Approximate values from a learned model for materials that may not exist (not simulated directly)

When F₄ZrSi₁₀ (No. 160) is calculated with ML-DFT (r2SCAN), the effective mass of a hole (m*_h) is 0.53 m_0.
When LiBaInO3 (P21/m) is calculated with ML-DFT (r2SCAN), the effective mass of a hole (m*_h) is 2.92 m_0.